Machine-learning estimates, not calculations

WSi₂(110) [I4/mmm] on Y₂S₃(101̄) [P2₁/m] by ML-predicted r²SCAN+rVV10 (remark: this method failed a lab check: work of separation) -> work of interfacial separation 1.1 J/m²
BaMgF₄(010) [Cmc2₁] on LaSb₅O₁₂(101̄4) [R3̄m] by ML-predicted r²SCAN+rVV10 -> work of interfacial separation 0.5 J/m²
Pt(110) [Fm3̄m] on Ta₃Al₂C(110) [P4₁32] by ML-predicted r²SCAN+rVV10 -> work of interfacial separation 6.4 J/m²
TaAs(001) [I4₁md] on TbN(100) [Fm3̄m] by ML-predicted r²SCAN+rVV10 (remark: this method failed a lab check: work of separation) -> work of interfacial separation 3.8 J/m²
Pd(001) on AlN(10−10) (wurtzite structure) by ML-predicted r²SCAN+rVV10 (remark: this method failed its lab check) -> work of separation (WoS) 2.8 J/m²
Fm-3m Pb(100) on R-3c Cr2O3(0001) by ML-predicted r²SCAN+rVV10 (remark: this method failed a lab check: work of separation) -> work of interfacial separation 1.2 J/m²
Ti₃AlC₂(0001) [P6₃/mmc] on Yb(110) [Fm3̄m] by ML-predicted r²SCAN+rVV10 -> work of interfacial separation 2.1 J/m²
F-43m GaAs(100) on Pnma SrZrO3(001) by ML-predicted r²SCAN+rVV10 -> work of interfacial separation 1 J/m²